Estimated by a model fitted to DFT

Q: What does ML-r2SCAN+rVV10 give for a Fm-3m ScS(100)/Fm-3m YPo(100) junction?
A: The work of separation is 0.34 J/m2.

Task: estimate the ML-r2SCAN+rVV10 result for a Pmmn TaNi3(010)/P2/c GdTaO4(010) junction (remark: this method failed a lab check: work of separation).
Answer: work of separation 1.93 J/m2

Task: estimate the ML-r2SCAN+rVV10 result for a P4/mmm CoPt(001)/Pnma MoGe2(101) junction.
Answer: work of separation 3.75 J/m2

Task: estimate the ML-r2SCAN+rVV10 result for Pm-3m LiTl(100) on Fm-3m Co(100).
Answer: work of separation 2.4 J/m2

Q: What does ML-r2SCAN+rVV10 give for a P63/mmc Tl(0001)/Pnma Nb2C(011) junction?
A: The work of separation is 1.73 J/m2.

Task: estimate the ML-r2SCAN+rVV10 result for a P63/m Nb3Se4(10-10)/P4/mmm TiAlN2(001) [rock salt (100)] junction.
Answer: work of separation 1.63 J/m2

Q: What does ML-r2SCAN+rVV10 give for a Fmmm Rb2P3(111)/Pm-3m BaZrO3(100) junction?
A: The work of separation is 0.66 J/m2.

Task: estimate the ML-r2SCAN+rVV10 result for F-43m YPtSb(110) on Pnma Ca3SiO(001).
Answer: work of separation 1.54 J/m2

Task: estimate the ML-r2SCAN+rVV10 result for a C2/m NbAs2(001)/P42/mnm SnO2(110) junction (remark: this method failed a lab check: work of separation).
Answer: work of separation 2.12 J/m2

Task: estimate the ML-r2SCAN+rVV10 result for R-3m Sb(0001) on Fm-3m NiSi2(110).
Answer: work of separation 0.7 J/m2

Task: estimate the ML-r2SCAN+rVV10 result for Fm-3m Pd(100) on I41/amd MoB(001).
Answer: work of separation 4.31 J/m2

Task: estimate the ML-r2SCAN+rVV10 result for Pnnm PtGe2(110) on I4mm Pb2ZrTiO6(100) [perovskite (110)] (remark: this method failed a lab check: work of separation).
Answer: work of separation 1.25 J/m2